# Predictions of a model fitted to DFT for possibly hypothetical materials (not calculations)

Y₃Ga₅SnO₁₄ in P-4m2, at 300 K by ML-r2SCAN => κ_lat without phonon-isotope scattering 2.79 W m⁻¹ K⁻¹
Ba₄RuO₆ in R-3c, at 300 K by ML-r2SCAN => κ_lat without phonon-isotope scattering 2.77 W m⁻¹ K⁻¹
AgGeBi₂SbO₈ in P1, at 300 K by ML-r2SCAN => κ_lat without phonon-isotope scattering 1.29 W m⁻¹ K⁻¹
La₂Se₂S in Fddd, temperature: 300 by ML-r2SCAN => directionally averaged lattice thermal conductivity κl at 300 K for a monoisotopic composition (Peierls–Boltzmann equation, r2SCAN) 2.34 W m⁻¹ K⁻¹
CuZnAl₄O₈ in C2/m, at 300 K by ML-r2SCAN+U => κ_lat without phonon-isotope scattering 13.8 W m⁻¹ K⁻¹
Cs₄SiSe₄ in P-43n, temperature: 300 by ML-r2SCAN+rVV10 => directionally averaged lattice thermal conductivity κl at 300 K for a monoisotopic composition (Peierls–Boltzmann equation, r2SCAN) 0.34 W m⁻¹ K⁻¹
Sr₂Cu₂ThSe₅ in C2/m, temperature: 300 by ML-r2SCAN+rVV10 => directionally averaged lattice thermal conductivity κl at 300 K for a monoisotopic composition (Peierls–Boltzmann equation, r2SCAN) 1.50 W m⁻¹ K⁻¹
Sr₃Ga₃C₂TaO₁₄ in P321, at 300 K by ML-r2SCAN => κ_lat without phonon-isotope scattering 1.36 W m⁻¹ K⁻¹
K₂Al₄GeSiSb₂ in P3m1, temperature: 300 by ML-r2SCAN+rVV10 => directionally averaged lattice thermal conductivity κl at 300 K for a monoisotopic composition (Peierls–Boltzmann equation, r2SCAN) 4.8 W m⁻¹ K⁻¹
CuNbO₃F in P-1, at 300 K by ML-r2SCAN => κ_lat without phonon-isotope scattering 7.0 W m⁻¹ K⁻¹
GaSiS in R-3m by ML-r2SCAN+rVV10 => directionally averaged lattice thermal conductivity κl at 300 K for a monoisotopic composition (Peierls–Boltzmann equation, r2SCAN) 27.8 W m⁻¹ K⁻¹
YTiSbO₆ in P312 by ML-r2SCAN => directionally averaged lattice thermal conductivity κl at 300 K for a monoisotopic composition (Peierls–Boltzmann equation, r2SCAN) 8.2 W m⁻¹ K⁻¹
La(PbN₂)Cl in P2₁/m by ML-r2SCAN => directionally averaged lattice thermal conductivity κl at 300 K for a monoisotopic composition (Peierls–Boltzmann equation, r2SCAN) 2.95 W m⁻¹ K⁻¹
Mg3CdZn4Si6As12S2 in P4mm, at 300 K by ML-r2SCAN => κ_lat without phonon-isotope scattering 8.6 W m⁻¹ K⁻¹
BeSiTe₃ in P4₂/mnm, temperature: 300 by ML-r2SCAN+rVV10 => directionally averaged lattice thermal conductivity κl at 300 K for a monoisotopic composition (Peierls–Boltzmann equation, r2SCAN) 5.3 W m⁻¹ K⁻¹
C15H19N in P-1 by ML-r2SCAN => directionally averaged lattice thermal conductivity κl at 300 K for a monoisotopic composition (Peierls–Boltzmann equation, r2SCAN) 1.56 W m⁻¹ K⁻¹